SrC4O4 (space group I4/mcm, #140), (100) face, from the bulk band edges; ML-r2SCAN meta-GGA; electron affinity: 2.88 eV
Cd2Hg2ZrTi3O12 (space group P21/c, #14); ML-r2SCAN meta-GGA; Young's modulus: 186 GPa
intermetallic Zr3In3Pd8 (space group P4/mmm, #123); ML-r2SCAN+rVV10; cohesive energy: 5.05 eV/atom
intermetallic Ce2NiTl4Cu2 (space group I4/mmm, #139); ML-r2SCAN meta-GGA; magnetisation: 0.013 T
sodium indium telluride NaInTe (space group Pnma, #62); ML-r2SCAN meta-GGA; ionic permittivity: 12.7
intermetallic Mg6NiZn2 (space group P-62m, #189); ML-r2SCAN meta-GGA; reflectance (dip in reflectance): 74.5 %
Cs2LaSCl5 (space group I4mm, #107); ML-r2SCAN+U shifted to the HSE06 gap; refractive index at 589 nm: 1.79
CuCd2NO6 (space group C2/c); ML-r2SCAN with spin–orbit coupling; valence spin splitting coefficient α: 0.0000 eV Å